Properties predicted by machine learning for possibly hypothetical materials (not simulated directly)

SrSb2O4 (C2), (110) surface, from the bulk band edges by ML-HSE06 -> E_vac − E_VBM 6.03 eV
DyZnPO (R3̄m), (112̄0) surface plane, from the bulk band edges by ML-HSE06 (remark: 4f levels left out) -> E_vac − E_VBM 4.28 eV
Sb₁₂SiO₂₀ (I23), (310) surface plane, from the bulk band edges by ML-r2SCAN -> E_vac − E_VBM 5.68 eV
Ca3Y2TiO8 (F222), (102) surface, from the bulk band edges by ML-r2SCAN -> E_vac − E_VBM 5.22 eV
C₁₂H₁₀BrN₃O₂S (P1̄), (001) surface plane, from the bulk band edges by ML-HSE06 -> E_vac − E_VBM 5.96 eV
hafnium oxide (HfO₂) (Pa3̄), (100) surface plane, from the bulk band edges by ML-HSE06 -> E_vac − E_VBM 8.40 eV
PbLa₁₀S₁₆ (P4̄), (101) surface plane, from the bulk band edges by ML-HSE06 -> E_vac − E_VBM 5.58 eV
Sc2O3 (Pmm2), (010) surface, from the bulk band edges by ML-HSE06 -> E_vac − E_VBM 7.10 eV